Estimates, from a fitted model

Columns: ML-estimated band gap [electron volts]; ML-estimated mean atomic volume [Å³]; ML-estimated enthalpy of formation [eV/at.]
Cu2WO5: 2.34, 12.7, -1.5
PtI2C3NO6F: 1.92, 19.1, -0.73
B0.8Au0.2PH4NO4F: 3.53, 9.6, -1.6
CaGaHW3N6: 1.76, 10.5, -0.69
Li2CdSiSe4: 2.82, 24, -1.0
KF0.01Cl0.99: 8.41, 31, -2.3
Lu2S2.5O0.5: 3.13, 20, -2.6
KNb0.9Ta0.1O3: 3.21, 13.2, -2.8